Estimates for ideal, clean interfaces

Q: What does ML-estimated r2SCAN+rVV10 give for P41212 Ti5Si4(001)/Fm-3m PbS(100) (remark: this method failed a lab check: work of separation)?
A: The interface separation energy is 1.94 J/m^2.

Q: What does ML-estimated r2SCAN+rVV10 give for Fm-3m HfB12(111)/Fm-3m LuS(100)?
A: The interface separation energy is 3.58 J/m^2.

Q: What does ML-estimated r2SCAN+rVV10 give for Fd-3m YRh2(111) on I4/mmm Gd2BiO2(001)?
A: The interface separation energy is 2.81 J/m^2.

Task: estimate the ML-estimated r2SCAN+rVV10 result for P-3m1 Rb2PtC2(11-20)/P21 Te2O5(001).
Answer: interface separation energy 1.36 J/m^2